Output of a DFT surrogate for possibly hypothetical materials (not calculations)

Na2BeGeSe4 [No. 82], point defect V_Na by ML-r2SCAN with HSE06 band edges (remark: further charges may be stable) => transition level above valence band (0/-1) 0.5 eV
InSbSe [No. 6], point defect V_Se by ML-r2SCAN+rVV10 with HSE06 band edges (remark: further charges may be stable) => transition level above valence band (0/-1) 1.3 eV
Sr2GaSbO6 [No. 87], point defect Y_Sr by ML-r2SCAN with HSE06 band edges (remark: further charges may be stable) => transition level above valence band (0/-1) 3.5 eV
zinc(II) selenide (ZnSe) [No. 186], point defect Se_Zn by ML-r2SCAN+rVV10 with HSE06 band edges (remark: further charges may be stable) => transition level above valence band (0/-1) 1.9 eV
InGa5N6 [P3m1], interstitial N by ML-r2SCAN with HSE06 band edges (remark: further charges may be stable) => transition level above valence band (0/-1) 2.1 eV
CsKHoScTe4 [R-3m], K vacancy by ML-r2SCAN with HSE06 band edges (remark: further charges may be stable; 4f levels left out) => transition level above valence band (0/-1) 0.0 eV
scandium orthoborate (ScBO3) [No. 167], point defect I_O by ML-r2SCAN with HSE06 band edges (remark: further charges may be stable) => transition level above valence band (0/-1) 5.4 eV
Nb2NiRuSn2 [No. 122], point defect Fe_Sn by ML-HSE06 (remark: further charges may be stable) => transition level above valence band (0/-1) 0.2 eV
CrRh3O6 [No. 148], point defect O_i by ML-HSE06 (remark: further charges may be stable) => transition level above valence band (0/-1) 1.8 eV
Be2Si2Sb3P [C2], P vacancy by ML-r2SCAN with HSE06 band edges (remark: further charges may be stable) => transition level above valence band (0/-1) 0.8 eV
BaLa2Si3O10 [P-1], Ca on Ba's site by ML-HSE06 (remark: further charges may be stable) => transition level above valence band (0/-1) 5.8 eV
Ag3NbS4 [No. 215], point defect Ni_Nb by ML-DD-RSH-CAM (remark: further charges may be stable) => transition level above valence band (0/-1) 0.9 eV
InAlTe3 [No. 9], point defect Ni_In by ML-HSE06 (remark: further charges may be stable) => transition level above valence band (0/-1) 0.1 eV
Ge(SeO3)2 [No. 14], point defect B_Ge by ML-r2SCAN with HSE06 band edges (remark: further charges may be stable) => transition level above valence band (0/-1) 1.6 eV
hexagonal tungsten bronze-type aluminum trifluoride, point defect Si_Al by ML-r2SCAN with HSE06 band edges (remark: further charges may be stable) => transition level above valence band (0/-1) 8.3 eV
MnGaSiP6 [P21/c], Li on Si's site by ML-DD-RSH-CAM (remark: further charges may be stable) => transition level above valence band (0/-1) 0.2 eV